A fitted model's guesses for real and hypothetical materials.

[ML-r2SCAN+rVV10] Ta67Ge7As11Sb15 amorphous alloy (at.%) (remark: a learned potential made the glass): density = 13.45 g/cm³
[ML-r2SCAN meta-GGA] O5 Ti2 Zr1 (C2), point defect V_Zr^0, Zr-rich growth conditions: formation energy = 4.17 eV
[ML-r2SCAN+U] Mn4 Ni1 O5 (Cc): hole mass = 3.3 m_e
[ML-r2SCAN+rVV10] Mo2PdS4 (C2/m), (10-1) surface: surface energy = 0.58 J/m²
[ML-r2SCAN+rVV10 with HSE06 band edges] Ga(010) on top of Nb2O5(111): electron barrier = 0.40 eV
[ML-r2SCAN meta-GGA] ordered Hf0.25Zr0.75TePd (P-62m): mean linear thermal expansion at 300 K = 12.6 ppm/K
[ML-r2SCAN with HSE06's shift] non-crystalline silicon aluminum lutetium oxide (Al/(Si+Al+Lu) = 0.21, Lu/(Si+Al+Lu) = 0.16) (remark: a learned potential made the glass; this method failed a lab check): estimated Tauc gap = 6.49 eV
[ML-r2SCAN meta-GGA] Ga3 Sb4 Sc1(210) (Pmn2_1): ionization potential = 4.81 eV
[ML-r2SCAN+U and HSE06] Ba4 Fe1 O9 Rh2 (P321): static dielectric constant = 17.6
[an ML model of a dielectric-dependent hybrid+SOC] β-Ga0.75Al1.25O3/β-Al1.5In0.25Ga0.25O3 interface, strained to β-Ga2O3 (−201) (remark: this method failed a lab check): electron barrier from the first layer into the second = 0.00 eV
[ML-r2SCAN+rVV10] Fr1 Rb3 Se2 (P-4m2): hole mass = 3.13 m_e
[ML-r2SCAN meta-GGA] Co8 Ge1 Pt2 (C2/m): formation energy = -0.04 eV per atom
[an ML model of a dielectric-dependent hybrid+SOC] PbSnO3/KTaO3 interface, strained to NdScO3 (001) (remark: this method failed a lab check): electron barrier from the first layer into the second = 0.03 eV
[ML-RPBE] Cr1 Cu3 Te4(111) (P-43m): adsorption energy of OH by RPBE = -0.26 eV
[ML-r2SCAN+rVV10] CuPd(110) on CaZrO3(001) (orthorhombic perovskite structure) (remark: this method failed a lab check): work of separation = 1.31 J/m²
[ML-r2SCAN+rVV10 with HSE06 band edges] Cd1 Cu2 Sn1 Te4 (I-42m), point defect F_i, in the growth regime where the defect forms most readily (remark: further charges may be stable): formation energy with Fermi level in mid gap = 1.02 eV